Rough figures, taken from calculations and perturbed at random

approximate HSE06 predicts that the strontium-copper pair (Sr_{Hf}–Cu_{i}) in monoclinic HfO2 has a binding energy (positive if they attract) (Sr_Hf(-1) + Cu_i(+2) → Sr_Hf–Cu_i(+1)) of 0.94 eV.

approximate HSE06 gives a carbon-on-silicon antisite next to a vanadium dopant on a silicon site in 4H-SiC [P6_3mc, no. 186] a binding energy (positive if they attract) (between neutral defects) of 0.39 eV.